Learned estimates of DFT results for known or invented materials (not calculations):

| formula | theory | remark | result |
|---|---|---|---|
| In0.875Ga0.125As0.75Sb0.25/Al0.4375Ga0.5625As0.0625Sb0.9375 interface (substrate: In0.375Al0.625As(001)) | ML-HSE06 + spin-orbit coupling | this method failed a lab check | CBO (Al0.4375Ga0.5625As0.0625Sb0.9375 − In0.875Ga0.125As0.75Sb0.25) 0.92 eV |
| Pt3Cu on an amorphous HfO2 substrate | ML-DFT-r2SCAN | a learned potential made the glass; this method failed a lab check | effective work function 4.93 eV |